# Machine-learning estimates for possibly hypothetical materials (not simulated directly)

[ML-r²SCAN+rVV10] monoclinic Ca7Cu7Ag7Bi7Pd14Au [P21/m, No. 11]: ε2^inter(1 eV) = 33.4
[ML-DFT-r2SCAN] Sc3Hf3Os4Ir2 [Pmm2]: ε2^inter(1 eV) = 23.9
[ML-DFT-r2SCAN] tetragonal Zr2Cu2BiSiAs2 [P4mm, No. 99]: ε2^inter(1 eV) = 26.0
[ML-DFT-r2SCAN] tetragonal ScIr14In [P4/mmm, No. 123]: ε2^inter(1 eV) = 72
[ML-DFT-r2SCAN] tetragonal Sr2Ni3Ga4Al [P-4m2, No. 115]: ε2^inter(1 eV) = 30.8
[ML-DFT-r2SCAN] orthorhombic Mg3Pt4Ga4 [Immm, No. 71]: ε2^inter(1 eV) = 48.0
[ML-DFT-r2SCAN] ScMgNi10 [Pmmm]: ε2^inter(1 eV) = 45.0
[ML-DFT-r2SCAN] ZrTi2Ga6O9 [P4/nmm]: ε2^inter(1 eV) = 10.4
[ML-r²SCAN+rVV10] trigonal CoAgTe6Ru2 [P-31m, No. 162]: ε2^inter(1 eV) = 21.4
[ML-DFT-r2SCAN] cubic SrYCu4 [F-43m, No. 216]: ε2^inter(1 eV) = 31.8
[ML-r²SCAN+rVV10] Cu3SiS4 [Pmn21]: ε2^inter(1 eV) = 3.06
[ML-DFT-r2SCAN] Sr2AgZnN [P21/m]: ε2^inter(1 eV) = 12.0
[ML-DFT-r2SCAN] Pt8PTe2 [C2/m]: ε2^inter(1 eV) = 42.4
[ML-DFT-r2SCAN] Ca5Fe4Pt [P3]: ε2^inter(1 eV) = 25.3
[ML-DFT-r2SCAN] tetragonal ZrPdAg [I4mm, No. 107]: ε2^inter(1 eV) = 14.1
[ML-DFT-r2SCAN] orthorhombic LaEuGaGe [Amm2, No. 38]: ε2^inter(1 eV) = 17.3